Rough figures, taken from calculations and perturbed at random

approximate DFT-r2SCAN run on trigonal silica in P3221, trigonal, migration of the Sb interstitial, α-quartz, charge state +3 (remark: The lowest form's or the saddle's largest moves, in the smaller cell and then in HSE06, add up to over 0.8 Å, so HSE06's value is less sure) finished: migration barrier (along [0 0 1]) = 1.09 eV
approximate DFT-r2SCAN run on GaN in P63mc, W migration by the interstitial mechanism, wurtzite, charge +3, unpaired electrons: 1 finished: migration barrier (within the (0 0 1) plane) = 1.4 eV
approximate DFT-r2SCAN run on orthorhombic disilicon dinitride oxide in Cmc21, orthorhombic, migration of the Ni interstitial, orthorhombic, charge state +1, unpaired electrons: 1 finished: migration barrier (along [0 0 1]) = 0.02 eV
approximate DFT-HSE06 run on monoclinic ordered Hf0.5Zr0.5O2 in Pc, monoclinic, migration of the Sb interstitial, ordered ferroelectric, charge state -1 (remark: In r2SCAN a form with the displaced host atom further from the guest, or the host further rearranged, lies up to 0.4 eV below the lowest compact form) finished: migration barrier (along [0 0 1]) = 0.66 eV
approximate DFT-HSE06 run on tetragonal hafnium silicate in I41/amd, tetragonal, migration of the As interstitial, zircon-type, charge state -1 finished: migration barrier (along [0 0 1]) = 0.51 eV
approximate DFT-r2SCAN run on cubic gallium arsenide in F-43m, cubic, migration of the N interstitial, zinc-blende, charge state -1 finished: migration barrier (in all three dimensions) = 1.24 eV
approximate DFT-r2SCAN run on HfO2 in P21/c, Zr migration by the interstitial mechanism, monoclinic, charge +4 finished: migration barrier (along [1 0 0]) = 2.01 eV
approximate DFT-r2SCAN run on rhombohedral LAO in R-3c, rhombohedral, migration of the Ta interstitial, rhombohedral, charge state +2, unpaired electrons: 1 finished: migration barrier (in all three dimensions) = 1.39 eV
approximate DFT-HSE06 run on cubic silicon carbide in F-43m, cubic, Vac_Si-mediated Te_Si diffusion, 3C, charge state +1, unpaired electrons: 1 finished: migration barrier (in all three dimensions) = 6.09 eV
approximate DFT-r2SCAN run on cubic silicon in Fd-3m, cubic, migration of the Sn interstitial, diamond-cubic, charge state +2 finished: migration barrier (in all three dimensions) = 1.55 eV
approximate DFT-HSE06 run on tetragonal tin dioxide in P42/mnm, tetragonal, Vac_Sn-mediated Ti_Sn diffusion, rutile, charge state -4 finished: migration barrier (along [0 0 1]) = 3.72 eV
approximate DFT-r2SCAN run on cubic zinc sulphide in F-43m, cubic, migration of the Ni interstitial, zinc-blende, charge state 0 finished: migration barrier (in all three dimensions) = 0.85 eV
approximate DFT-HSE06 run on tetragonal titanium dioxide in P42/mnm, tetragonal, migration of the H interstitial, rutile, charge state +1 (remark: The test that the top is a first-order saddle didn't settle) finished: migration barrier (along [0 0 1]) = 0.81 eV
approximate DFT-HSE06 run on tetragonal tin monoxide in P4/nmm, tetragonal, migration of the Si interstitial, tetragonal, charge state +2 (remark: r2SCAN's barrier changed by +0.76 eV from the smaller supercell to the larger, so it may not be converged in the cell's size; The r2SCAN search in 216 sites also met a path whose top is at only about 1.3 eV) finished: migration barrier (within the (0 0 1) plane) = 2.1 eV
approximate DFT-r2SCAN run on hexagonal silicon nitride in P63/m, hexagonal, migration of the Au interstitial, β-phase, charge state -1 finished: migration barrier (along [0 0 1]) = 0.08 eV
approximate DFT-r2SCAN run on AlN in P63mc, S migration by the interstitial mechanism, wurtzite, charge 0 finished: migration barrier (in all three dimensions) = 1.35 eV
approximate DFT-HSE06 run on cubic magnesium oxide in Fm-3m, cubic, migration of the P interstitial, rock-salt, charge state -1 finished: migration barrier (in all three dimensions) = 1.18 eV
approximate DFT-HSE06 run on cubic germanium in Fd-3m, cubic, Vac_Ge-mediated N_Ge diffusion, diamond-cubic, charge state -1 (remark: At the lowest form or the saddle a carrier is only weakly bound, and spreads over much of the supercell) finished: migration barrier (in all three dimensions) = 2.71 eV
approximate DFT-r2SCAN run on Al2O3 in R-3c, Pt migration by the interstitial mechanism, corundum, charge 0 (remark: r2SCAN's barrier changed by +0.32 eV from the smaller supercell to the larger, so it may not be converged in the cell's size) finished: migration barrier (in all three dimensions) = 1.28 eV
approximate DFT-HSE06 run on orthorhombic yttrium fluoride in Pnma, orthorhombic, migration of the Ru interstitial, orthorhombic, charge state +1, unpaired electrons: 1 finished: migration barrier (along [0 1 0]) = 1.09 eV
approximate DFT-HSE06 run on cubic cadmium telluride in F-43m, cubic, migration of the Zn interstitial, zinc-blende, charge state +2 finished: migration barrier (in all three dimensions) = 0.97 eV
approximate DFT-r2SCAN run on cubic zinc selenide in F-43m, cubic, Vac_Se-mediated N_Se diffusion, zinc-blende, charge state +1 finished: migration barrier (in all three dimensions) = 2.68 eV
approximate DFT-r2SCAN run on GaP in F-43m, As migration by the vacancy mechanism, zinc-blende, on P's site, paired with a vacancy of P, charge -1 finished: migration barrier (in all three dimensions) = 2.55 eV
approximate DFT-HSE06 run on tetragonal STO in I4/mcm, tetragonal, migration of the Ta interstitial, tetragonal, charge state +5 finished: migration barrier (in all three dimensions) = 3.53 eV